Q: What does an ML model of the study of a defect (r²SCAN+rVV10, against HSE06's band edges) give for interstitial hydrogen (Hᵢ) in AlCuS₂ (space group I-42d, tetragonal) (remark: further charges may be stable)?
A: The ΔHf of the defect at EF = E_VBM + Eg/2 in its most favorable growth limit is 1.86 eV.

Q: What does ML-r²SCAN+rVV10 give for AlIn₆As₇ (space group Cm, monoclinic)?
A: The hole effective mass is 0.45 m₀.

Task: estimate the ML-r2SCAN meta-GGA result for the (100) surface of Ba3NF3 (space group P21/m) (from the bulk band edges).
Answer: E_vac − E_VBM 2.25 eV

Task: estimate the ML-r2SCAN meta-GGA result for DySeO₃Cl (space group Pnma, orthorhombic) (remark: without LO-TO splitting).
Answer: top zone-centre optical mode 888 1/cm

Q: What does ML-r²SCAN+U give for AlTi₂GeF₆ (space group R3, rhombohedral)?
A: The formation energy per atom is -2.84 eV per atom.

Task: estimate the ML-r2SCAN meta-GGA result for the interface between CaPb and amorphous HfO₂ (remark: a learned potential made the glass).
Answer: work of separation with slabs frozen at the interface geometry 2.22 J/m²

Task: estimate the ML-r²SCAN with HSE06 band edges result for the Ru₂Si/β-Ga₂O₃ (100) interface (remark: this method failed a lab check).
Answer: barrier height ΦBn 0.42 eV

Task: estimate the ML-r2SCAN meta-GGA result for SrTi2Ni2 (space group I4/mmm).
Answer: plasma energy ħω_p 3.11 eV

Task: estimate the ML-r²SCAN+rVV10 result for amorphous P68Ta32 oxide (remark: a learned potential made the glass).
Answer: Young's modulus 66 GPa

Q: What does ML-r2SCAN meta-GGA give for TlH2PO4 (space group P-1)?
A: The bulk modulus B is 22.5 GPa.

Task: estimate the ML-HSE06 + spin-orbit coupling result for the junction between Si₀.₀₆₂₅Ge₀.₈₄₃₇₅Sn₀.₀₉₃₇₅ and Si₀.₃₁₂₅Ge₀.₆₈₇₅ on a (110) Ge substrate (remark: this method failed a lab check).
Answer: conduction band offset ΔEc (positive if lower in the first layer) 0.05 eV

Q: What does ML-r2SCAN meta-GGA give for V₃RbO₈ (space group P2₁/m, monoclinic)?
A: The hole effective mass is 7.8 m₀.